Surrogate-model predictions

Within ML-HSE06, Fe occupying one In site adjacent to substitutional N on the O site in bixbyite In2O3 [Ia-3] is found to have a binding energy (positive if they attract) (between neutral defects) of 0.35 eV.
Vacancy-mediated Bi_C (V_C partner) with charge -1 in SiC (3C) was studied in estimated HSE06, where its activation energy for migration equals 5.53 eV.